Output of a DFT surrogate for materials that may not exist

ML-HSE run on Ba3Hf4Ta4O21 (Cmcm, #63) finished: electronic contribution to the dielectric constant = 4.04
ML-r²SCANh run on Zr3O3N2 (C2/c, #15) finished: electronic contribution to the dielectric constant = 5.24
ML-r²SCAN+U+rVV10 and HSE06 run on Co(C2H5)2(SO4)2 (P-1, #2) finished: electronic contribution to the dielectric constant = 2.72
ML-HSE run on LuNb6Br18 (R-3, #148) finished: electronic contribution to the dielectric constant = 5.52
ML-HSE run on Li2CaNb2O7 (Cmcm, #63) finished: electronic contribution to the dielectric constant = 4.31
ML-HSE run on CdHfNb2O8 (C2/c, #15) finished: electronic contribution to the dielectric constant = 4.53
ML-r²SCAN and r²SCAN+rVV10 run on TlTbSe2 (R-3m) finished: electronic contribution to the dielectric constant = 7.49
ML-HSE run on SrBi6O4(VO4)4 (P-1, #2) finished: electronic contribution to the dielectric constant = 4.69
ML-r²SCAN run on Na2InRhS4 (R-3m, #166) finished: ε_elec from r2SCAN = 7.01
ML-r²SCAN+U and HSE06 run on CaPbV2O8 (P21/m) finished: electronic contribution to the dielectric constant = 4.15
ML-r²SCAN and r²SCAN+rVV10 run on Cu3SbS3 (P213, #198) finished: electronic contribution to the dielectric constant = 9.6
ML-HSE run on NdAlO3 (I4/mcm, #140) finished: electronic contribution to the dielectric constant = 4.11
ML-r²SCAN run on ZnBeSe2 (Pca21, #29) finished: electronic contribution to the dielectric constant = 6.00
ML-HSE run on Rb2HgO2 (I4/mmm) finished: electronic contribution to the dielectric constant = 2.85
ML-r²SCAN run on GaSi3C3N (Pmm2, #25) finished: ε_elec from r2SCAN = 6.38
ML-r²SCAN run on CaCuO2 (P21/c, #14) finished: ε_elec from r2SCAN = 5.52
ML-r²SCAN run on Fr4IBr3 (Cmmm, #65) finished: ε_elec from r2SCAN = 2.63
ML-r²SCAN and HSE06 run on BaSr2Mn3O9 (P-1, #2) finished: electronic contribution to the dielectric constant = 6.04
ML-HSE run on Gd2DyScO6 (R-3, #148) finished: electronic contribution to the dielectric constant = 3.97
ML-r²SCAN run on Ba13NpBi4S10 (Cmc21, #36) finished: ε_elec from r2SCAN = 6.67
ML-r²SCAN run on Gd3Y13O24 (C2, #5) finished: electronic contribution to the dielectric constant = 3.80
ML-r²SCAN and r²SCAN+rVV10 run on Ag2Ga2TeS3 (C2) finished: electronic contribution to the dielectric constant = 7.12
ML-r²SCAN and r²SCAN+rVV10 run on Mg3Sc4Ga2Se6S6 (R-3m, #166) finished: electronic contribution to the dielectric constant = 6.23
ML-r²SCAN run on Cr2ZnSiSe2S2 (C2) finished: ε_elec from r2SCAN = 8.7